Neural-network predictions for possibly hypothetical materials (not first-principles results)

LiCo3O6 (R-3m) by ML-r2SCAN meta-GGA => modulus of rigidity (G) 46 GPa
cubic Tb2ZnTe4 (terbium zinc telluride) (Fd-3m) by ML-r2SCAN+rVV10 => modulus of rigidity (G) 19 GPa